formula & symmetry & case & functional & migration barrier [eV] \\
\hline
DyCrTeO6 & P-31c & Dy migration by the vacancy mechanism, charge: 3, path: the easiest & ML-HSE06 on a learned potential's paths & 3.7 \\
Ca₂PuSe₄ & No. 139 & diffusion of interstitial Se, path: the easiest & ML-HSE06 on a learned potential's paths & 0.4 \\
Lu₂Cu₂Ag & No. 127 & migration of the Lu vacancy, path: the easiest & ML-r2SCAN on a learned potential's paths & 1.0 \\
ZnBe₃O₄ & No. 31 & migration of the Be vacancy, ion charge: 2, path: the easiest & ML-HSE06 on a learned potential's paths & 1.5 \\
Ti₆InNi₃N₉ & No. 4 & migration of the N vacancy, path: the easiest & ML-r2SCAN on a learned potential's paths & 2.1 \\
Mg₅Sn₂ & No. 72 & diffusion of interstitial Mg, path: the easiest & ML-r2SCAN on a learned potential's paths & 0.2 \\
magnesium sulphide & No. 216 & migration of the S vacancy, ion charge: -2, path: the easiest & ML-r2SCAN on a learned potential's paths & 1.4 \\
Ac₇NbN₈ & No. 225 & migration of the N vacancy, path: the easiest & ML-r2SCAN on a learned potential's paths & 1.9 \\
niobium diboride & No. 63 & diffusion of interstitial B, path: the easiest & ML-r2SCAN on a learned potential's paths & 0.8 \\
Ga3Ge & P-4m2 & Ga migration by the vacancy mechanism, path: the easiest & ML-r2SCAN on a learned potential's paths & 0.3 \\
Ba5Ta4O15 & P-3m1 & Ba migration by the vacancy mechanism, charge: 2, path: the easiest & ML-HSE06 on a learned potential's paths & 1.0 \\
LiAc₂HS₃ & No. 71 & diffusion of interstitial S, path: the easiest & ML-r2SCAN+rVV10 on a learned potential's paths & 0.6 \\
RaMn₂O(VO₄)₂ & No. 5 & migration of the Ra vacancy, ion charge: 2, path: the easiest & ML-HSE06 on a learned potential's paths & 1.9 \\
Y₃Sc₇Au₃N₇ & No. 72 & migration of the N vacancy, path: the easiest & ML-r2SCAN on a learned potential's paths & 2.7 \\
Sr₂YBiSe₅ & No. 8 & diffusion of interstitial Y, ion charge: 1, path: the easiest & ML-r2SCAN+rVV10 on a learned potential's paths & 1.3 \\
Zr₂Nb₄ReRuRhAu₂ & No. 194 & migration of the Re vacancy, path: the easiest & ML-r2SCAN on a learned potential's paths & 2.7 \\